compound & space group & functional & direct absorption at 589 nm [per μm] \\
\hline
Ca2SnTe3 & Immm & ML-r²SCAN+rVV10 shifted to the HSE06 gap & 28.7 \\